Compound; Space group; Case; Theory; Remark; Result
Fe2GaMnO12Y4; No. 14; -; ML-r2SCAN; -; energy of formation -2.91 eV/atom
intermetallic MgAg12Cu6; No. 148; -; ML-r2SCAN; -; plasma frequency 7.27 eV
C16H14; No. 4; (10-2) surface plane; an ML model of the study of adsorption in HSE06 (starting from r2SCAN's structures); -; adsorption energy of S by HSE06 0.55 eV
amorphous Mo65N12Ni14Co9; -; -; ML-r2SCAN; a learned potential made the glass; density 9.55 g/cm³
non-crystalline TiMgOxNy (Ti:Mg = 95:5, O:N = 62:38); -; -; ML-r2SCAN+rVV10; a learned potential made the glass; Young's modulus 157 GPa
PbSnF6; R-3; F vacancy; ML-DD-RSH-CAM; further charges may be stable; transition level above valence band (+1/0) 5.73 eV
amorphous SiO2/HfO2 with a mixed-oxide dipole layer (75% Ti, 25% W); -; -; ML-r2SCAN; "a learned potential made the glass; this method failed a lab check; the HfO2 is largely crystalline"; threshold shift -0.150 V
ordered CuTe0.75Se0.25; No. 31; (011) surface plane; ML-r2SCAN; -; surface energy 0.31 J/m2
Rh(111)/Ta2C(0001) interface; -; -; ML-r2SCAN+rVV10; this method failed a lab check; work of separation 6.32 J/m²
Bi3Ge3Pd6Rh6Zn2; No. 10; -; ML-r2SCAN+rVV10; -; shear modulus 45.7 GPa
TcCoSi3 (technetium cobalt silicide); No. 116; -; ML-HSE06; -; predicted band gap 0.95 eV
1L-HfS2/Sb(0001) interface; -; -; ML-r2SCAN+rVV10 with HSE06 band edges; this method failed a lab check; electron barrier 0.24 eV
Ga0.6875In0.3125P/Ga0.375Al0.625P heterostructure, (001) orientation, at the in-plane lattice constant of AlP0.5625Sb0.4375; -; -; ML-HSE06 + spin-orbit coupling; this method failed a lab check; hole barrier from the first layer into the second 0.22 eV
BaBiLuO6Sr; No. 7; (010) surface plane; ML-r2SCAN; -; ionization energy 5.63 eV
AgNbO3/LaScO3 heterostructure, (001) orientation, at the in-plane lattice constant of KNbO3; -; -; an ML model of a dielectric-dependent hybrid + spin-orbit coupling; this method failed a lab check; electron barrier from the first layer into the second 3.17 eV
Be in Co at 800 K; -; -; ML-r2SCAN; -; free energy of segregation to grain boundaries -0.31 eV
non-crystalline Al0.18Se0.82; -; -; ML-r2SCAN+rVV10; a learned potential made the glass; Young's modulus 16.6 GPa
HfO2–crystalline NbTaC2 interface; -; -; ML-r2SCAN; "a learned potential made the glass; this method failed a lab check"; effective work function 4.00 eV
AuCu2O8Rb4Si; No. 2; temperature: 300 K; ML-r2SCAN; -; isotopically pure lattice thermal conductivity 1.37 W/(m K)
BaAu2S2; P-3m1; (10-11) surface, from the bulk band edges; ML-r2SCAN; -; ionization energy 4.40 eV
Ti5Pt6; Cmmm; -; ML-r2SCAN; -; energy of formation -0.98 eV/atom
Na2Se; Pnma; -; ML-r2SCAN+rVV10; -; bulk modulus 26.7 GPa
Ga0.5In0.5P/Mg0.6875Hg0.3125S heterostructure, (110) orientation, at the in-plane lattice constant of GaP; -; -; ML-HSE06 + spin-orbit coupling; this method failed a lab check; hole barrier from the first layer into the second 1.19 eV
La2CuIrO6; P21/c; -; ML-HSE06; -; electronic permittivity 6.50
Sr2Mn2OS2F2; Immm; Sr migration by the vacancy mechanism, charge: 2, path: the easiest; ML-r2SCAN on a learned potential's paths; -; migration barrier 1.38 eV
Ca4LaNb5O20Sr2; No. 71; La vacancy defect; ML-r2SCAN with HSE06 band edges; further charges may be stable; transition level above valence band (+1/0) 1.06 eV
GaMoTe2 (gallium molybdenum telluride); No. 58; -; ML-r2SCAN+rVV10; -; energy of formation -0.19 eV/atom
intermetallic MgInZn2; No. 139; -; ML-r2SCAN; -; energy of formation 0.02 eV/atom
AsS6Sn3; No. 11; -; ML-r2SCAN; -; phonon-limited resistivity at 300 K 170 μΩ cm
TlPrMo2O8 (thallium praseodymium molybdenum oxide); No. 126; -; ML-r2SCAN; without LO-TO splitting; top optical phonon 936 cm-1
AgF6FeNaRb; No. 216; -; ML-r2SCAN; -; shear modulus 21.1 GPa
Fe3Mn3O12TiY; No. 1; -; ML-r2SCAN+U; -; mean electron mass 2.9 m_e